amorphous Si21.6Ta8.4La2.3O67.7
functional: an ML model of a learned potential
density: 3.8 g/cm³

Ta4Nb2Ir5PdW4 [#38]
functional: ML-DFT (r2SCAN)
formation energy: -0.4 eV per atom

Pd3Te8 [#148]
functional: ML-DFT (r2SCAN)
estimated band gap: 0.0 eV

amorphous Si23.1Sc4.9Ti4.5Mg2.4O65
functional: an ML model of a learned potential
density: 2.5 g/cm³

Sb [#166], dilute Ge solute
functional: ML-r2SCAN+rVV10
heat of solution from its element: 0.3 eV

Sr2TiCoO6 [I4/m]
functional: ML-r2SCAN+U
hole mass: 2.2 m_e

amorphous germanium-tellurium-selenium (26 at.% Ge, 27 at.% Te and 47 at.% Se)
functional: an ML model of a learned potential
density: 4.5 g/cm³

Te3Se3 [R3], (10-11) surface
functional: ML-r2SCAN+rVV10
surface energy: 0.3 J/m²

KYSeBrF7 [R-3]
functional: ML-DFT (r2SCAN)
bulk modulus: 22 GPa

Nb2PtTe6 [#12], (20-1) surface
functional: ML-r2SCAN+rVV10
work function: 4.9 eV

K6Na9H5Se5 [Pm-3m]
functional: ML-hybrid DFT (HSE06)
electronic permittivity: 3.3

Pt(111)/BeSiN2(010)
functional: ML-r2SCAN+rVV10 with HSE06 band edges
remark: this method failed a lab check
electron barrier: 3.9 eV

ZnBe4Se5 [P21], interstitial Zn, in the growth that favours it most
functional: ML-r2SCAN with HSE06 band edges
remark: further charges may be stable
formation energy with Fermi level in mid gap: 3.5 eV

TiSn4Ge3O12 [#122]
functional: ML-DFT (r2SCAN)
estimated band gap: 3.0 eV

film of amorphous Nb0.8B0.2O2.3 on 4H-SiC
functional: ML-r2SCAN with hybrid band edges
remark: a learned potential made the glass; this method failed a lab check
electron barrier: -0.1 eV

Mg(0001)/HfMo2(111) stack
functional: ML-r2SCAN+rVV10
remark: this method failed a lab check
work of separation: 3.1 J/m²

AuIn2(111) contact to ML arsenene
functional: ML-r2SCAN+rVV10 with HSE06 band edges
remark: this method failed a lab check
electron barrier: 0.7 eV

LaPdGe2 [P-3m1]
functional: ML-r2SCANh
estimated band gap: 0.0 eV

trigonal La2O3(0001)/BaCu2O2(112) heterointerface
functional: ML-r2SCAN+rVV10 with HSE06 band edges
valence offset (film less substrate): -1.4 eV

W alloyed with B (T = 550 K)
functional: ML-DFT (r2SCAN)
free energy of segregation to grain boundaries: -3.4 eV

Sc2VBiO7 [#89], Bi and Sc on each other's sites, charge: 0
functional: ML-DFT (r2SCAN)
energy to exchange two nearby atoms: 1.2 eV

MgBeSi2Sb4 [I-4]
functional: ML-G0W0 with spin-orbit coupling
estimated band gap: 1.1 eV

crystalline Ni3TaC4 on amorphous HfSiO4
functional: ML-DFT (r2SCAN)
remark: a learned potential made the glass; this method failed a lab check
effective work function: 4.7 eV

junction between MgSe0.75Te0.25 and Hg0.125Zn0.25Cd0.3125Mg0.3125Se (substrate: InP(001))
functional: ML-HSE06 with spin–orbit coupling
remark: this method failed a lab check
hole barrier from the first layer into the second: 0.0 eV

Mg5Ag2Sb4 [#82]
functional: ML-DFT (r2SCAN)
formation energy: -0.3 eV per atom

Cu6InSn [#164], (10-12) surface
functional: ML-DFT (r2SCAN)
work function: 4.5 eV

Mn [#229], dilute Te solute
functional: ML-DFT (r2SCAN)
heat of solution from its element: 0.6 eV

amorphous Si23.4Ca11.7B2.6O62.3
functional: ML-DFT (r2SCAN)
remark: a learned potential made the glass
static dielectric constant: 6.7

La2MoO5 [I4/m]
functional: ML-DFT (r2SCAN)
bulk modulus: 136 GPa

Au3Ag [#64], V_Ag×, μ_Ag at the Ag-rich limit
functional: ML-DFT (r2SCAN)
formation energy: 0.7 eV

Ni3Hf on amorphous ZrO2
functional: ML-DFT (r2SCAN)
remark: a learned potential made the glass; this method failed a lab check
effective work function: 4.1 eV

KInO [#12], (112) surface
functional: ML-r2SCAN+rVV10
ionization energy: 3.0 eV